Estimated by a model fitted to DFT

Task: estimate the ML-r2SCAN+rVV10 result for F-43m TbNiSb(110) covered by I41/amd ScVO4(100).
Answer: work of separation 1.57 J/m²